Estimated by a model fitted to DFT

When Ta2Ni(110) deposited on YPd3(110) is calculated with ML-predicted r2SCAN+rVV10, the work per unit area to separate the interface into two free surfaces is 4.7 J/m^2.
When Sc3InN(111) deposited on PtSb(10-10) is calculated with ML-predicted r2SCAN+rVV10, the work per unit area to separate the interface into two free surfaces is 2.4 J/m^2.
We ran ML-predicted r2SCAN+rVV10 on ZrTe2(0001) deposited on Th3N4(01-15) (remark: this method failed a lab check: work of separation) and found that its work per unit area to separate the interface into two free surfaces is 0.7 J/m^2.
We ran ML-predicted r2SCAN+rVV10 on Nb2GaC(0001) deposited on AgScO2(0001) (remark: this method failed a lab check: work of separation) and found that its work per unit area to separate the interface into two free surfaces is 2.3 J/m^2.
When MnPt(001) deposited on TaSi2(0001) is calculated with ML-predicted r2SCAN+rVV10, the work per unit area to separate the interface into two free surfaces is 4 J/m^2.
We ran ML-predicted r2SCAN+rVV10 on Ta2B(001) deposited on KSnAs(10-10) (remark: this method failed a lab check: work of separation) and found that its work per unit area to separate the interface into two free surfaces is 2.3 J/m^2.
When TiN(100) deposited on PbTe(110) is calculated with ML-predicted r2SCAN+rVV10 (remark: this method failed a lab check: work of separation), the work per unit area to separate the interface into two free surfaces is 0.7 J/m^2.
We ran ML-predicted r2SCAN+rVV10 on TeO3(01-12) deposited on Cr2O3(10-11) and found that its work per unit area to separate the interface into two free surfaces is 2.4 J/m^2.
We ran ML-predicted r2SCAN+rVV10 on TiNiSn(100) deposited on CuCrO2(1-102) and found that its work per unit area to separate the interface into two free surfaces is 1.5 J/m^2.
When Cu(100) deposited on Ac(100) is calculated with ML-predicted r2SCAN+rVV10, the work per unit area to separate the interface into two free surfaces is 2.3 J/m^2.
When the Fe(110)/Si2N2O(010) interface is calculated with ML-predicted r2SCAN+rVV10 (remark: this method failed its lab check), the reversible work per unit area to separate the interface into two free surfaces is 2.7 J/m^2.
We ran ML-predicted r2SCAN+rVV10 on C2/c Pd5B2(100) on P63/mmc Hf(10-10) and found that its work per unit area to separate the interface into two free surfaces is 4.8 J/m^2.
We ran ML-predicted r2SCAN+rVV10 on Fd-3m LiGa(111) on Pmmn Cu3Al(100) and found that its work per unit area to separate the interface into two free surfaces is 1.5 J/m^2.
We ran ML-predicted r2SCAN+rVV10 on La2BiO2(103) deposited on ZnAs2(010) (remark: this method failed a lab check: work of separation) and found that its work per unit area to separate the interface into two free surfaces is 0.8 J/m^2.
When Cmcm CaTi2O4(010) on P4/mmm PdHg(101) is calculated with ML-predicted r2SCAN+rVV10, the work per unit area to separate the interface into two free surfaces is 1.9 J/m^2.
We ran ML-predicted r2SCAN+rVV10 on Cmcm Pd3S(111) on P63/mmc AgAlO2(10-10) (remark: this method failed a lab check: work of separation) and found that its work per unit area to separate the interface into two free surfaces is 1.2 J/m^2.
We ran ML-predicted r2SCAN+rVV10 on ZrOS(100) deposited on tetragonal HfO2(001) and found that its work per unit area to separate the interface into two free surfaces is 2 J/m^2.
When Os(0001) deposited on ScTe(10-11) is calculated with ML-predicted r2SCAN+rVV10, the work per unit area to separate the interface into two free surfaces is 3.2 J/m^2.
When BaNbO3(111) deposited on ZnWO4(110) is calculated with ML-predicted r2SCAN+rVV10 (remark: this method failed a lab check: work of separation), the work per unit area to separate the interface into two free surfaces is 2.8 J/m^2.
When PdCoO2(01-15) deposited on TiO2(100) (P42/mnm) is calculated with ML-predicted r2SCAN+rVV10 (remark: this method failed a lab check: work of separation), the work per unit area to separate the interface into two free surfaces is 1.3 J/m^2.
We ran ML-predicted r2SCAN+rVV10 on V8N(110) deposited on SrBi2O4(100) (remark: this method failed a lab check: work of separation) and found that its work per unit area to separate the interface into two free surfaces is 1.9 J/m^2.
We ran ML-predicted r2SCAN+rVV10 on Ni3Sn4(100) deposited on MoGe2(001) and found that its work per unit area to separate the interface into two free surfaces is 2.9 J/m^2.
When ZrTe3(001) deposited on rhombohedral CuAlO2(01-12) is calculated with ML-predicted r2SCAN+rVV10 (remark: this method failed a lab check: work of separation), the work per unit area to separate the interface into two free surfaces is 0.4 J/m^2.
We ran ML-predicted r2SCAN+rVV10 on CuAu(101) deposited on SbI3(0001) (remark: this method failed a lab check: work of separation) and found that its work per unit area to separate the interface into two free surfaces is 0.6 J/m^2.